A fitted model's guesses for possibly hypothetical materials (not simulated directly):

## orthorhombic AuLa₄LiO₈ [Cmmm, orthorhombic]
ML-r2SCAN shifted to the HSE06 gap results
Abbe number: 30.8

## CH6ClN2RbO2 [Pmn21]
ML-r2SCAN+rVV10 shifted to the HSE06 gap results
Abbe number: 58.1

## tetragonal KLuB₄H₁₆ [I4₁/a, tetragonal]
ML-r2SCAN shifted to the HSE06 gap results
Abbe number: 50.0

## monoclinic Ac₂SmCs₃O₆ [C2/m, monoclinic]
ML-r2SCAN shifted to the HSE06 gap results
Abbe number: 32.7